Estimates, from a fitted model

# ML-estimated thermal conductivity [W/(m K)]; ML-estimated formation energy [eV/atom]; ML-estimated melting point [K]; ML-estimated modulus of elasticity [gigapascals]; ML-estimated volume per atom [Å³/atom]
TiNiS0.5O2.5, 3.20 -2.2 1700 185 11.13
ordered Al0.5Ga0.5Zn, 78 -0.07 570 77 16.29
RuAsTe, 9.2 -0.41 1500 212 19.38
HoSbSe2O, 1.53 -1.7 1300 73 22.0
Li5INCl, 1.57 -1.1 980 47.7 17.58
Al2Ba3As4, 1.23 -1.1 1600 61 29.7
Cs0.95K0.05AgGe2O5, 1.21 -1.7 1100 58 16.99
AgCeSCl2, 0.74 -1.9 1200 50 24.1